Ag5Cr2F12 [C2/m] | ML-r2SCAN meta-GGA | effective mass of electrons: 6.7 m₀
TiCu3Si2O9 [Pnma] | ML-r²SCAN+U | effective mass of electrons: 17.1 m₀
Be2Zn2AsP3 [C2] | ML-HSE06 with spin-orbit coupling where it matters, over all directions | effective mass of electrons: 0.37 m₀
Ca3Sc2O6 [I4/mmm] | ML-r2SCAN meta-GGA | effective mass of electrons: 1.15 m₀
Y3Sc9Sn2O24 [P-4m2] | ML-r2SCAN meta-GGA | effective mass of electrons: 3.7 m₀
Bi2HgTe4 [R-3m] | ML-r²SCAN+rVV10 | effective mass of electrons: 0.186 m₀
Mg3SeO6 [R-3] | ML-r2SCAN meta-GGA | effective mass of electrons: 0.56 m₀
YK3Se3 [R-3] | ML-r2SCAN meta-GGA | effective mass of electrons: 0.93 m₀
LaInSe3 [Cmcm] | ML-r²SCAN+rVV10 | effective mass of electrons: 0.33 m₀
FrKPaPbBr2Cl7 [C2] | ML-r²SCAN+rVV10 | effective mass of electrons: 39 m₀
Rb6CaCl8 [R-3] | ML-r²SCAN+rVV10 | effective mass of electrons: 0.47 m₀
YAsO3 [R3m] | ML-r2SCAN meta-GGA | effective mass of electrons: 0.91 m₀
Pb2PtO4 [Pbam] | ML-r2SCAN meta-GGA | effective mass of electrons: 0.64 m₀
Sr2NiPaO6 [C2/m] | ML-r²SCAN+U | effective mass of electrons: 1.68 m₀
NiTiUO6 [P312] | ML-r2SCAN meta-GGA | effective mass of electrons: 15.8 m₀
CuZnVS4 [P21/m] | ML-r²SCAN+rVV10 | effective mass of electrons: 1.95 m₀